Learned estimates of DFT results for possibly hypothetical materials.

TaCo$_4$Mg (F-43m, #216) / ML-DFT (r2SCAN) / shear modulus of elasticity 67 GPa
CsMn4Cl9 (I41/a) / ML-r2SCAN+U+rVV10 (remark: without LO-TO splitting) / top zone-centre optical mode 281 cm⁻¹
Zr (Im-3m), dilute Ca solute / ML-DFT (r2SCAN) / solution energy relative to the elemental solute 1.08 eV
YBi$_2$Zn$_2$O$_4$Se$_2$ (I4/mmm, #139) / ML-DFT (r2SCAN) / ω$_p$ 2.42 eV